Estimated by a model fitted to DFT

## polar orthorhombic HfO2 (Pca2_1, no. 29), vanadium diffusing interstitially, q = 0
ML-HSE06 results
migration barrier: 2.24 eV